| crystal | space group | case | functional | result |
|---|---|---|---|---|
| Ba2Ti3In3Ag3Bi3 | P21/m | (10-1) facet | an ML model of the study of adsorption in HSE06 (starting from r2SCAN's structures) | HSE06 adsorption energy of H -0.34 eV |
| TaMn2B4 | Immm | (103) facet | ML-DFT (r2SCAN) | DFT-r2SCAN adsorption energy of atomic oxygen -1.35 eV |
| LaEu2In3O9 | P63 | (10-10) facet | ML-RPBE | O adsorption energy (RPBE) 2.34 eV |
| BaZn12 | I4/mmm | (213) facet | ML-DFT (r2SCAN) | DFT-r2SCAN adsorption energy of atomic nitrogen 0.12 eV |